Machine-learning estimates, not calculations

RuO$_{2}$ (110) on top of CoSi (110); ML-estimated r2SCAN+rVV10; work of separation W$_{sep}$: 2.57 J m-2
I4/mmm WSi2(101) on I4/mcm Zr2Si(211); ML-estimated r2SCAN+rVV10; work of separation W$_{sep}$: 3.68 J m-2
Sr$_{3}$Sn$_{2}$O$_{7}$ (100) on top of PdS$_{2}$ (001); ML-estimated r2SCAN+rVV10; work of separation W$_{sep}$: 0.55 J m-2
Hf$_{5}$Si$_{3}$ (10-10) on top of ThNi$_{2}$ (10-11); ML-estimated r2SCAN+rVV10; work of separation W$_{sep}$: 3.55 J m-2
ZrMo$_{2}$ (111) on top of CoSn$_{2}$ (110); ML-estimated r2SCAN+rVV10; work of separation W$_{sep}$: 4.28 J m-2
Bi$_{2}$Ir$_{2}$O$_{7}$ (100) on top of TmN (100); ML-estimated r2SCAN+rVV10 (remark: this method failed a lab check: work of separation); work of separation W$_{sep}$: 1.47 J m-2
β-W (110) on top of AlB2-type YSi$_{2}$ (11-20); ML-estimated r2SCAN+rVV10; work of separation W$_{sep}$: 3.73 J m-2
bcc Ta(110) on a tetragonal Cu2ZnGeS4(001) substrate; ML-estimated r2SCAN+rVV10 (remark: this method failed a lab check: work of separation); work of separation W$_{sep}$: 2.95 J m-2
P4/mbm Ta3B2(111) on Pnma Ni2Si(101); ML-estimated r2SCAN+rVV10; work of separation W$_{sep}$: 4.81 J m-2
NdMg$_{2}$ (111) on top of Ti$_{3}$InN (110); ML-estimated r2SCAN+rVV10; work of separation W$_{sep}$: 2.75 J m-2
Ho (0001) on top of Pr$_{2}$O$_{2}$S (0001); ML-estimated r2SCAN+rVV10 (remark: this method failed a lab check: work of separation); work of separation W$_{sep}$: 1.76 J m-2
Pm-3m TaIr3(100) on P4/nmm BiOI(001); ML-estimated r2SCAN+rVV10 (remark: this method failed a lab check: work of separation); work of separation W$_{sep}$: 1.09 J m-2